Machine-learning estimates, not calculations

formula, symmetry, system, method, binding energy (positive if they attract) (Na_i(+1) + vanadium_i(0) → Na_i–vanadium_i(+1)) [eV]
zinc-blende SiGe, F-43m, "interstitial Na next to interstitial vanadium (V, which isn't a vacancy), an ordered alloy", ML-estimated hybrid DFT (HSE06), 0.31